Surrogate-model predictions

orthorhombic NiSi, Ni-vacancy-assisted migration of Ni-site As by ML-estimated DFT (r2SCAN) → migration barrier 2.25 eV
InGaZnO4 in P2/m, Ar migration by the interstitial mechanism, ordered crystalline, charge 0 by ML-predicted DFT (r2SCAN) → migration barrier 0.98 eV
tetragonal ZrO2, migration of the As interstitial, net charge +5 by ML-estimated DFT (r2SCAN) → migration barrier 2.7 eV
In2O3 in Ia-3, C migration by the interstitial mechanism, bixbyite, charge 0 by ML-predicted DFT (r2SCAN) → migration barrier 2.14 eV
4H-SiC, migration of the As interstitial, singly positive by ML-estimated hybrid DFT (HSE06) → migration barrier 2.37 eV
ordered zinc-blende In0.5Ga0.5As, migration of the Be interstitial, net charge 0 by ML-hybrid DFT (HSE06) → migration barrier 0.84 eV
diamond-cubic C, migration of the Si interstitial, net charge +4 by ML-estimated DFT (r2SCAN) → migration barrier 2.97 eV
ZnTe, migration of the W interstitial, net charge 0 by ML-estimated hybrid DFT (HSE06) → migration barrier 0.92 eV